Read every value below as a machine-learned estimate of what the stated method would give, not as a calculation or measurement. Some random noise has been added.

Note that the ML-estimated r2SCAN segregation energy (energy change on moving the dopant from inside the semiconductor to its most stable interface site) for substitutional Al at the Zr/Ge(111) interface (remark: an idealized interface) is -0.8 eV.
We report the ML-estimated r2SCAN interfacial dopant segregation energy for Sn substituting for Ge sitting between the La0.6Al0.4O1.5 film and the Ge(100) surface (remark: an idealized interface; a learned potential made the glass) as about -0.14 eV.
Modelling one Ru atom in an interstitial position at the Sn/Si(111) interface (remark: an idealized interface) with ML-estimated r2SCAN, one finds that the segregation energy per atom (most stable interface position minus a position inside the semiconductor) is about -1.25 eV.
According to ML-estimated r2SCAN, the interface segregation energy (referenced to the dopant inside the semiconductor, negative if the best interface site attracts it) for Nb at an interstitial site sitting between the Mo3Ge film and the Si(110) surface (remark: an idealized interface) equals about -2.6 eV.
This section concerns an interface between IrGe and Si(111) containing In substituting for Si (remark: an idealized interface), whose segregation energy (negative when the best interface site is more stable than a site inside the semiconductor) in ML-estimated r2SCAN is -0.5 eV.
Density functional theory with ML-estimated r2SCAN puts the interfacial segregation energy for interstitial Hf where PdGe (MnP type) meets Si(111) (remark: an idealized interface) at -2.1 eV.
ML-estimated r2SCAN puts the segregation energy (best interface site versus semiconductor bulk, negative values favour pile-up) for Co at an interstitial site at the Si(110) face beneath a layer of Cu3Se2 (relaxed from COD 9009856) (remark: an idealized interface) at -1.6 eV.
The ML-estimated r2SCAN functional places the interface segregation energy (referenced to the dopant inside the semiconductor, negative if the best interface site attracts it) for the Pt2Ge/Ge(100) heterointerface hosting a single As atom replacing Ge (remark: an idealized interface) at -1.36 eV.
Based on ML-estimated r2SCAN, the interface segregation energy (referenced to the dopant inside the semiconductor, negative if the best interface site attracts it) for interstitial Ag at the buried interface of Pt-covered Si(111) (remark: an idealized interface) is estimated at -3.8 eV.
What does ML-estimated r2SCAN give for the segregation energy (dopant energy at the best interface site minus that inside the semiconductor) of the Zn-on-Si substitution at the plane of contact between Ga0.7La0.3O1.5 and Si(100) (remark: an idealized interface; a learned potential made the glass)? about 0.0 eV.
The ML-estimated r2SCAN data give the segregation energy (best interface site versus semiconductor bulk, negative values favour pile-up) for an extra O atom between lattice sites at the boundary between SiGe(110) and a film of V3Ge (relaxed from COD 1538974) (remark: an idealized interface) as -1.2 eV.
At the ML-estimated r2SCAN level, the bulk-to-interface segregation energy for substitutional Sb at an interface site in the HfO2/Si(100) stack (remark: an idealized interface; a learned potential made the glass) is -0.76 eV.
The short answer is that the ML-estimated r2SCAN segregation energy per dopant atom for the Re/Ge(100) heterointerface hosting an interstitial Pd atom (remark: an idealized interface) is about -1.41 eV.
